Machine-learning estimates, not calculations

4H-SiC in P6₃mc, N_C–Pt_C complex by ML-estimated DFT-HSE06 => binding energy (positive if they attract) (Fermi level at mid-gap) 0.38 eV
α-quartz SiO₂, Al_Si–N_O complex by surrogate DFT-HSE06 => binding energy (positive if they attract) (Fermi level at the conduction band's bottom) -1.78 eV
β-Ga₂O₃ in C2/m, Nᵢ–Oᵢ complex by ML-predicted DFT-HSE06 => binding energy (positive if they attract) (Fermi level at the host's own trapped hole's level) -0.65 eV
polar orthorhombic HfO₂ in Pca2₁, Fe_Hf–P_Hf complex by surrogate DFT-HSE06 => binding energy (positive if they attract) (Fe_Hf(-2) + P_Hf(+1) → Fe_Hf–P_Hf(-1)) 0.71 eV